Machine-learning estimates, not calculations

According to ML-estimated HSE06, La on the Al sublattice adjacent to Cu at an interstitial site in α-Al2O3 has a binding energy in the neutral charge state of 0.58 eV. According to ML-HSE06, a nearest-neighbor pair of a Zr_W substitution and rhenium on the tungsten site in bulk 2H-WSe2 has a binding energy of the complex formed via Re_W(+1) + Zr_W(-1) → Re_W–Zr_W(0) of 0.52 eV. At the ML-predicted HSE06 level, a Cd_Hf substitution next to Nb substituting for Hf in polar orthorhombic HfO2 shows a E_B (neutral) of 3.21 eV. According to ML-predicted HSE06, a nearest-neighbor pair of a C atom at an interstitial site and a La_C substitution in 4H-SiC has a E_B (neutral) of 2.04 eV.